Rough figures, taken from calculations and perturbed at random.

Q: What is the approximate r2SCAN meta-GGA segregation energy from bulk Si0.5Ge0.5 for Mg substituting for Ge or Si at the interface between Si0.5Ge0.5 and the Ge(001) substrate (areal density 1.55 × 10¹⁴ cm⁻²) (remark: the alloy is an ordered stand-in)? A: about -0.4 eV.
We report the approximate r2SCAN (VASP, relaxed) electron barrier height shift for substitutional Ga on Si site 4 of plane 4, with 4 Si nearest neighbors, in sample 7 of an amorphous Ti0.50Si0.50 contact to Si as 0.70 eV.
If you need the E_f^vac for V_Nb-mediated Au_Nb diffusion in Nb, approximate r2SCAN meta-GGA gives 2.57 eV.
Here the segregation energy from bulk Si0.25Ge0.75 for the Ge/Si0.25Ge0.75(001) heterojunction with an interfacial Ge or Si atom replaced by Ga (areal density 1.59 × 10¹⁴ cm⁻²) (remark: the alloy is an ordered stand-in) is given by approximate HSE06 hybrid DFT as about -0.14 eV.
For reference, the approximate HSE06 hybrid DFT binding energy E_b (neutral pair from neutral constituents, positive means attraction) for Sn on Ga's site next to interstitial N in wurtzite GaN (P63mc) is about 1.20 eV.
Note on the Si-H pair (Si_B–H_i) in h-BN: binding energy E_b (E_F at midgap, positive means attraction) with approximate HSE06 hybrid DFT is about 2.2 eV.
According to approximate r2SCAN with HSE06 band edges, the p-type Schottky barrier for the CuS/β-Ga2O3(100) metal-semiconductor junction (remark: this method failed its lab check) equals about 2.8 eV.
